Estimates, from a fitted model

Columns: ML-estimated lattice parameter c [Å]; ML-estimated highest phonon frequency [wavenumbers]; ML-estimated volume modulus [GPa]; ML-estimated formation enthalpy [eV/atom]; ML-estimated melting point [K]
BaYbSi<sub>4</sub>N<sub>7</sub> [P6<sub>3</sub>mc, no. 186], 8.77 1100 177 -1.52 2436
In<sub>0.94</sub>AgSn<sub>0.06</sub>O<sub>2</sub> [R-3m, no. 166], 21.55 620 132 -1.26 1593
Na<sub>4</sub>GeS<sub>4</sub> [P-42<sub>1</sub>c, no. 114], 7.30 410 26.4 -1.18 1021
EuAlGe [P6/mmm, no. 191], 6.69 320 52 -0.67 1478
Fe<sub>2</sub>MnSn<sub>0.48</sub>Sb<sub>0.52</sub> [P6<sub>3</sub>/mmc, no. 194], 5.71 280 98 -0.07 1379
Cu<sub>2</sub>Mn<sub>2</sub>Nb<sub>2</sub>S<sub>9</sub> [P-3c1, no. 165], 11.59 420 58 -0.90 1181
Zn<sub>1.95</sub>Cd<sub>1.05</sub>P<sub>2</sub> [P4<sub>2</sub>/nmc, no. 137], 9.01 320 70 -0.31 1189
LiAlMn<sub>0.8</sub>Co<sub>0.2</sub>F<sub>6</sub> [P4<sub>2</sub>/mnm, no. 136], 8.68 660 82 -3.40 1099